Surrogate-model predictions

## α-Al2O3, Cl_O substitution paired with interstitial Cr
ML-predicted HSE06 results
binding energy (positive if they attract) (Cl_O(-1) + Cr_i(0) → Cl_O–Cr_i(-1)): 1.4 eV

## 4H-SiC, 1NN complex of Sc at a site normally held by Si with substitutional Zr on the C site
estimated HSE06 results
complex binding energy for total charge -1: 0.24 eV

## monoclinic HfO2, complex of substitutional bromine on the oxygen sublattice and sodium at a hafnium site
ML-predicted HSE06 results
remark: shallow levels aren't counted
energy of the 0/-2 transition above the valence band top: 1.87 eV

## beta-Ga2O3 (C2/m), complex of the Li_i defect and In at a site normally held by Ga at nearest-neighbour separation
ML-estimated HSE06 results
binding energy at E_F = the host's own trapped hole's level: 0.03 eV